* MgBe2In2SbP3 (P4/nmm): ML-r2SCAN + SOC conduction band spin-splitting energy 0 meV
* K$_3$Ta$_3$At$_8$I$_4$O$_3$ (Cm): ML-r2SCAN + SOC conduction band spin-splitting energy 19 meV
* Li$_6$TaVTe$_8$ (P-31m): ML-r2SCAN + SOC conduction band spin-splitting energy 0 meV
* Cs$_3$AcN$_2$O$_6$ (P-3m1): ML-r2SCAN + SOC conduction band spin-splitting energy 0 meV
* Rb$_4$SiS$_4$ (P-1): ML-r2SCAN + SOC conduction band spin-splitting energy 0 meV
* ScBiTe3 (Pnma): ML-r2SCAN + SOC conduction band spin-splitting energy 0 meV
* K$_2$La$_2$W$_3$O$_{10}$ (I4/mmm): ML-r2SCAN + SOC conduction band spin-splitting energy 0 meV
* Cs$_6$K$_3$AlSb$_4$ (P6$_3$/mmc): ML-r2SCAN + SOC conduction band spin-splitting energy 0 meV
* TlAlAs2S5 (P1): ML-r2SCAN + SOC conduction band spin-splitting energy 62 meV
* FrRbThCl6 (P-31c): ML-r2SCAN + SOC conduction band spin-splitting energy 0 meV
* HfSn$_4$H$_2$Br$_2$O$_8$ (P-1): ML-r2SCAN + SOC conduction band spin-splitting energy 0 meV
* C$_{13}$H$_{10}$Si$_4$O (P-1): ML-r2SCAN + SOC conduction band spin-splitting energy 0 meV